Estimated by a model fitted to DFT

I4/mmm In(101) on I-42d CuInSe2(101) by estimated r2SCAN+rVV10 (remark: this method failed a lab check: work of separation) → work of separation 0.73 J/m²
Fm-3m Ar(110) on R-3m GeSb2Te4(0001) by estimated r2SCAN+rVV10 → work of separation 0.13 J/m²
Ga (100) (Cmce)/CdSe (0001)A (P63mc) by estimated r2SCAN+rVV10 (remark: this method failed a lab check: work of separation) → work of separation 0.81 J/m²
NbB (111)/Ir (111) interface by estimated r2SCAN+rVV10 (remark: this method has passed no lab check, and failed one on pairs that react) → work of separation 5.19 J/m²
ZrMo2 (110) (Fd-3m)/HfB2 (10-11) (P6/mmm) by estimated r2SCAN+rVV10 → work of separation 4.54 J/m²
ZrSiSe (001) (P4/nmm)/Th (111) (Fm-3m) by estimated r2SCAN+rVV10 → work of separation 1.67 J/m²
In (001) (I4/mmm)/Nb5Te4 (110) (I4/m) by estimated r2SCAN+rVV10 → work of separation 0.71 J/m²
Fm-3m PmPo(100) on Fm-3m LaTe(100) by estimated r2SCAN+rVV10 → work of separation 1.33 J/m²
Y3Ge5 (001) (Fdd2)/Mg (0001) (P63/mmc) by estimated r2SCAN+rVV10 → work of separation 1.55 J/m²
MoB (001) (I41/amd)/Pd (110) (Fm-3m) by estimated r2SCAN+rVV10 → work of separation 4.2 J/m²
ZrH2 (101) (I4/mmm)/MgMoN2 (0001) (P63/mmc) by estimated r2SCAN+rVV10 (remark: this method failed a lab check: work of separation) → work of separation 1.65 J/m²
Pt3Ge2 (001) (Pnma)/TiSi (001) (Pnma) by estimated r2SCAN+rVV10 → work of separation 2.49 J/m²
MoB2 (01−12)/Ir (001) interface by estimated r2SCAN+rVV10 (remark: this method has passed no lab check, and failed one on pairs that react) → work of separation 5.03 J/m²
BaO (110)/CuAu (101) interface by estimated r2SCAN+rVV10 (remark: this method failed a lab check: a work of adhesion's change between two substrates) → work of separation 0.99 J/m²
Cu3Al (100) (Pmmn)/NdZn (110) (Pm-3m) by estimated r2SCAN+rVV10 → work of separation 2.47 J/m²
Fm-3m SrPo(100) on P4/nmm SnO(001) by estimated r2SCAN+rVV10 → work of separation 0.32 J/m²
HfMo2 (100) (Fd-3m)/VIr3 (110) (Pm-3m) by estimated r2SCAN+rVV10 → work of separation 6.09 J/m²
Pnnm Pd2B(101) on Pm-3m Ti3AlC(111) by estimated r2SCAN+rVV10 → work of separation 4.32 J/m²
WSi2 (001) (I4/mmm)/Re (10-10) (P63/mmc) by estimated r2SCAN+rVV10 → work of separation 4.97 J/m²
Mo2B (101) (I4/mcm)/Pd7Se4 (010) (P21212) by estimated r2SCAN+rVV10 → work of separation 3.77 J/m²
P6/mmm MgB2(10-11) on Fm-3m SrS(100) by estimated r2SCAN+rVV10 (remark: this method failed a lab check: work of separation) → work of separation 0.68 J/m²
LiTl (110) (Pm-3m)/La2O3 (0001) (P-3m1) by estimated r2SCAN+rVV10 (remark: this method failed a lab check: work of separation) → work of separation 0.91 J/m²
Nd (0001) (P63/mmc)/HfSi (110) (Pnma) by estimated r2SCAN+rVV10 → work of separation 2.42 J/m²
MgPdF6 (0001) (R-3)/CaCO3 (0001) (R-3c) by estimated r2SCAN+rVV10 → work of separation 1.08 J/m²